Estimated by a model fitted to DFT

We ran ML-r2SCAN+rVV10 on ZrN(100) (Fm-3m)/WSi<sub>2</sub>(110) (I4/mmm) and found that its work of separation is 2.5 J/m².
We ran ML-r2SCAN+rVV10 on a film of CuPd(110) on SrVO<sub>3</sub>(110) (remark: this method has passed no lab check, and failed one on pairs that react) and found that its work of separation is 1.3 J/m².
We ran ML-r2SCAN+rVV10 on ZrS<sub>2</sub>(0001) (P-3m1)/ScAlN<sub>2</sub>(010) (Pmc2<sub>1</sub>) [wurtzite (10-10)] and found that its work of separation is 0.9 J/m².
When P63/mmc TaS2(0001) on Fm-3m NaI(110) is calculated with ML-r2SCAN+rVV10 (remark: this method failed a lab check: work of separation), the work of separation is 0.3 J/m².